Q: What does ML-r²SCAN give for NaLuMgN₂ in No. 156?
A: The modulus of rigidity is 66 GPa.

Q: What does ML-r²SCAN give for SrPb₂In₂O₈ in No. 11?
A: The modulus of rigidity is 41.4 GPa.

Q: What does ML-r²SCAN give for Y3Rh6Hg5 in Pmmn?
A: The modulus of rigidity is 35.7 GPa.

Task: estimate the ML-r²SCAN result for Cr₅Zn in No. 164.
Answer: modulus of rigidity 97 GPa

Q: What does ML-r²SCAN give for BaAu₁₀Al₂ in No. 69?
A: The modulus of rigidity is 20.7 GPa.

Q: What does ML-r²SCAN give for CuTi₃S₆ in No. 148?
A: The modulus of rigidity is 39.7 GPa.

Q: What does ML-r²SCAN give for MnZn13CoNi in P-3m1?
A: The modulus of rigidity is 44.6 GPa.

Task: estimate the ML-r2SCAN+U result for NaFeTi₂O₆ in No. 146.
Answer: modulus of rigidity 77 GPa

Q: What does ML-r²SCAN give for Ac₇Mg₇Ga₂Si₈ in No. 123?
A: The modulus of rigidity is 42.6 GPa.

Task: estimate the ML-r²SCAN result for ScNi5In2 in I4/mmm.
Answer: modulus of rigidity 63 GPa

Task: estimate the ML-r2SCAN+rVV10 result for La₄BiP₂Se in No. 162.
Answer: modulus of rigidity 39.8 GPa

Q: What does ML-r²SCAN give for MnFeGa2 in P4/mmm?
A: The modulus of rigidity is 67 GPa.